Neural-network predictions (not first-principles results):

Calculations on Ir3 Ni1 Si4 Sr2 in P-4m2 with ML-r²SCAN (remark: probably metallic, and in good metals electrons carry most of the heat) yield a minimum lattice thermal conductivity of 0.719 W/mK.

Calculations on Sc5Co2Au in I4/mcm with ML-r²SCAN (remark: probably metallic, and in good metals electrons carry most of the heat) yield a minimum lattice thermal conductivity of 0.580 W/mK.

With ML-r²SCAN, we obtain for Ag2BiScTe4 in P2/m a minimum lattice thermal conductivity of 0.396 W/mK.

Calculations on Al3 Ga1 Sr2 Zn4 in P-4m2 with ML-r²SCAN (remark: probably metallic, and in good metals electrons carry most of the heat) yield a minimum lattice thermal conductivity of 0.744 W/mK.